# ML estimates for materials that may not exist (not simulated directly)

ML-r2SCAN meta-GGA gives SiO2/HfO2 (amorphous, oxide dipole layer with Al/Y = 75/25) (remark: a learned potential made the glass; this method failed a lab check; the HfO2 is largely crystalline) a ΔVt of -0.021 V.

ML-r2SCAN meta-GGA predicts that SiO2/HfO2 (amorphous, oxide dipole layer with Zr/Mo = 75/25) (remark: a learned potential made the glass; this method failed a lab check; the HfO2 is largely crystalline) has a ΔVt of -0.143 V.

ML-r2SCAN meta-GGA gives amorphous SiO2/HfO2 with an oxide layer of Tb (remark: a learned potential made the glass; this method failed a lab check; the HfO2 is largely crystalline) a ΔVt of -0.410 V.

ML-r2SCAN meta-GGA gives the amorphous SiO2/HfO2 interface with 10.9×10¹⁴ cations per cm² (50% Dy, 50% Tl) added as an oxide layer (remark: a learned potential made the glass; this method failed a lab check; the HfO2 is largely crystalline) a ΔVt of -0.796 V.

ML-r2SCAN meta-GGA predicts that SiO2/HfO2 (amorphous, oxide dipole layer with Sc/Mg = 75/25) (remark: a learned potential made the glass; this method failed a lab check; the HfO2 is largely crystalline) has a ΔVt of -0.185 V.

ML-r2SCAN meta-GGA gives amorphous SiO2/HfO2 with an oxide layer of 75% Sm and 25% Bi (remark: a learned potential made the glass; this method failed a lab check; the HfO2 is largely crystalline) a ΔVt of -0.601 V.

ML-r2SCAN meta-GGA predicts that SiO2/HfO2 (amorphous, oxide dipole layer with Ce/C = 75/25) (remark: a learned potential made the glass; this method failed a lab check; the HfO2 is largely crystalline) has a ΔVt of -0.554 V.

ML-r2SCAN meta-GGA predicts that SiO2/HfO2 (amorphous, oxide dipole layer with Sr/Ce = 75/25) (remark: a learned potential made the glass; this method failed a lab check; the HfO2 is largely crystalline) has a ΔVt of -0.912 V.

ML-r2SCAN meta-GGA predicts that SiO2/HfO2 (amorphous, oxide dipole layer with Ga/Eu = 75/25) (remark: a learned potential made the glass; this method failed a lab check; the HfO2 is largely crystalline) has a ΔVt of -0.046 V.

ML-r2SCAN meta-GGA predicts that SiO2/HfO2 (amorphous, oxide dipole layer with Ti/Zr = 50/50) (remark: a learned potential made the glass; this method failed a lab check; the HfO2 is largely crystalline) has a ΔVt of -0.059 V.

ML-r2SCAN meta-GGA predicts that amorphous SiO2/HfO2 with an oxide layer of 50% Li and 50% Ta (remark: a learned potential made the glass; this method failed a lab check; the HfO2 is largely crystalline) has a ΔVt of -0.634 V.

ML-r2SCAN meta-GGA predicts that SiO2/HfO2 (amorphous, oxide dipole layer with Be/Te = 75/25) (remark: a learned potential made the glass; this method failed a lab check; the HfO2 is largely crystalline) has a ΔVt of -0.112 V.

ML-r2SCAN meta-GGA gives SiO2/HfO2 (amorphous, oxide dipole layer with U/Ce = 75/25) (remark: a learned potential made the glass; this method failed a lab check; the HfO2 is largely crystalline) a ΔVt of -0.337 V.

ML-r2SCAN meta-GGA gives SiO2/HfO2 (amorphous, oxide dipole layer with In/Ta = 75/25) (remark: a learned potential made the glass; this method failed a lab check; the HfO2 is largely crystalline) a ΔVt of -0.116 V.

ML-r2SCAN meta-GGA predicts that an amorphous SiO2–HfO2 dielectric stack incorporating an interlayer of protactinium oxide (remark: a learned potential made the glass; this method failed a lab check; the HfO2 is largely crystalline) has a ΔVt of -0.213 V.

ML-r2SCAN meta-GGA predicts that SiO2/HfO2 (amorphous, oxide dipole layer with W/Ba = 75/25) (remark: a learned potential made the glass; this method failed a lab check; the HfO2 is largely crystalline) has a ΔVt of -0.631 V.

ML-r2SCAN meta-GGA gives SiO2/HfO2 (amorphous, oxide dipole layer with Dy/Li = 75/25) (remark: a learned potential made the glass; this method failed a lab check; the HfO2 is largely crystalline) a ΔVt of -0.568 V.

ML-r2SCAN meta-GGA predicts that SiO2/HfO2 (amorphous, oxide dipole layer with Nd/Te = 50/50) (remark: a learned potential made the glass; this method failed a lab check; the HfO2 is largely crystalline) has a ΔVt of -0.574 V.

ML-r2SCAN meta-GGA predicts that SiO2/HfO2 (amorphous, oxide dipole layer with Lu/Sn = 50/50) (remark: a learned potential made the glass; this method failed a lab check; the HfO2 is largely crystalline) has a ΔVt of -0.131 V.

ML-r2SCAN meta-GGA gives SiO2/HfO2 (amorphous, oxide dipole layer with Lu/B = 75/25) (remark: a learned potential made the glass; this method failed a lab check; the HfO2 is largely crystalline) a ΔVt of -0.204 V.

ML-r2SCAN meta-GGA gives amorphous SiO2/HfO2 with an oxide layer of 75% Dy and 25% Sr (remark: a learned potential made the glass; this method failed a lab check; the HfO2 is largely crystalline) a ΔVt of -0.622 V.

ML-r2SCAN meta-GGA gives SiO2/HfO2 (amorphous, oxide dipole layer with Ba/Sr = 75/25) (remark: a learned potential made the glass; this method failed a lab check; the HfO2 is largely crystalline) a ΔVt of -1.325 V.

ML-r2SCAN meta-GGA gives an amorphous SiO2–HfO2 dielectric stack incorporating an interlayer of cerium oxide (remark: a learned potential made the glass; this method failed a lab check; the HfO2 is largely crystalline) a ΔVt of -0.486 V.

ML-r2SCAN meta-GGA predicts that amorphous SiO2/HfO2 with an oxide layer of 50% B and 50% Ta (remark: a learned potential made the glass; this method failed a lab check; the HfO2 is largely crystalline) has a ΔVt of -0.218 V.

ML-r2SCAN meta-GGA gives SiO2/HfO2 (amorphous, oxide dipole layer with Ho/Ta = 75/25) (remark: a learned potential made the glass; this method failed a lab check; the HfO2 is largely crystalline) a ΔVt of -0.235 V.

ML-r2SCAN meta-GGA predicts that amorphous SiO2/HfO2 with an oxide layer of P, at 3.6×10¹⁴ cations/cm² (remark: a learned potential made the glass; this method failed a lab check; the HfO2 is largely crystalline) has a ΔVt of -0.478 V.

ML-r2SCAN meta-GGA gives SiO2/HfO2 (amorphous, oxide dipole layer with Be/Te = 50/50) (remark: a learned potential made the glass; this method failed a lab check; the HfO2 is largely crystalline) a ΔVt of -0.420 V.

ML-r2SCAN meta-GGA predicts that SiO2/HfO2 (amorphous, oxide dipole layer with Ti/Tm = 75/25) (remark: a learned potential made the glass; this method failed a lab check; the HfO2 is largely crystalline) has a ΔVt of -0.074 V.

ML-r2SCAN meta-GGA gives AgO_x-inserted amorphous SiO2/HfO2 at a cation dose of 10.9×10¹⁴ cm⁻² (remark: a learned potential made the glass; this method failed a lab check; the HfO2 is largely crystalline) a ΔVt of -0.945 V.

ML-r2SCAN meta-GGA predicts that SiO2/HfO2 (amorphous, oxide dipole layer with Ag/W = 50/50) (remark: a learned potential made the glass; this method failed a lab check; the HfO2 is largely crystalline) has a ΔVt of -0.679 V.

ML-r2SCAN meta-GGA gives SiO2/HfO2 (amorphous, oxide dipole layer with B/Na = 75/25) (remark: a learned potential made the glass; this method failed a lab check; the HfO2 is largely crystalline) a ΔVt of -0.791 V.

ML-r2SCAN meta-GGA predicts that SiO2/HfO2 (amorphous, oxide dipole layer with Ba/Pm = 75/25) (remark: a learned potential made the glass; this method failed a lab check; the HfO2 is largely crystalline) has a ΔVt of -1.193 V.